Output of a DFT surrogate for possibly hypothetical materials (not calculations)

Fe7RuO12(01-15) slab (space group R3, no. 146), from the bulk band edges by ML-DFT (r2SCAN) -> IP 5.35 eV
La2AlWN5 (space group P-1), (110) surface, from the bulk band edges by ML-hybrid DFT (HSE06) -> IP 4.40 eV
Ca2TeSe (space group Pmc21), (100) surface, from the bulk band edges by ML-hybrid DFT (HSE06) -> IP 5.18 eV
Ba2MnTeO6(110) slab (space group Fm-3m, no. 225), from the bulk band edges by ML-r2SCAN+U -> IP 5.29 eV
Li2CaMgP2(10-10) slab (space group P3m1, no. 156), from the bulk band edges by ML-hybrid DFT (HSE06) -> IP 3.39 eV
KCuPaTe3(001) slab (space group Cmcm, no. 63), from the bulk band edges by ML-r2SCAN+rVV10 -> IP 4.26 eV
Li2NbF6(10-11) slab (space group P-31m, no. 162), from the bulk band edges by ML-DFT (r2SCAN) -> IP 5.00 eV
ordered Ba1.5Ca0.5Ge(010) slab (space group Ibam, no. 72), from the bulk band edges by ML-DFT (r2SCAN) -> IP 1.91 eV
FrBa2AgHgF11 (space group P-1), (001) surface, from the bulk band edges by ML-hybrid DFT (HSE06) -> IP 8.11 eV
Sr2Mn4NbGeO10(21-30) slab (space group P63mc, no. 186), from the bulk band edges by ML-r2SCAN+U -> IP 4.10 eV
InWN3(10-11) slab (space group R-3, no. 148), from the bulk band edges by ML-DFT (r2SCAN) -> IP 6.15 eV
Y2CdF8(011) slab (space group P21/c, no. 14), from the bulk band edges by ML-r2SCAN+rVV10 -> IP 9.19 eV
YNaTeS(11-20) slab (space group R-3m, no. 166), from the bulk band edges by ML-r2SCAN+rVV10 -> IP 4.85 eV
AgSn2InTe4(001) slab (space group I-42m, no. 121), from the bulk band edges by ML-hybrid DFT (HSE06) -> IP 4.70 eV
Tutton salt Tl2Zn(SeO4)2·6H2O(111) slab, from the bulk band edges by ML-hybrid DFT (HSE06) -> IP 7.54 eV
CsRb2Cl3(11-1) slab (space group P-1, no. 2), from the bulk band edges by ML-r2SCAN+rVV10 -> IP 6.13 eV